Learned estimates of DFT results for materials that may not exist:

With ML-r²SCAN, we obtain for NaPa<sub>3</sub>O<sub>8</sub> (space group Ibam) a mean sound speed of 3.16 km/s.

With ML-r²SCAN, we obtain for InRuIrAu (space group P-6m2) a mean sound speed of 2.19 km/s.

Calculations on Cs3Ga5Sb7As (space group P-4m2) with ML-r²SCAN+rVV10 yield a mean sound speed of 2.26 km/s.

With ML-r²SCAN, we obtain for BaCa2Y2Al (space group Cmmm) a mean sound speed of 2.46 km/s.

Calculations on Y<sub>3</sub>Mg<sub>3</sub>Zr<sub>2</sub>Sn<sub>4</sub>Pd<sub>2</sub> (space group Pmmm) with ML-r²SCAN yield a mean sound speed of 2.98 km/s.

Calculations on GeLa<sub>4</sub> (space group P2<sub>1</sub>/c) with ML-r²SCAN yield a mean sound speed of 1.78 km/s.

Calculations on Zr<sub>2</sub>CdCu<sub>2</sub>SnGe<sub>2</sub> (space group P4/nmm) with ML-r²SCAN yield a mean sound speed of 2.96 km/s.

With ML-r²SCAN, we obtain for SrHf(VO4)2 (space group P-1) a mean sound speed of 3.14 km/s.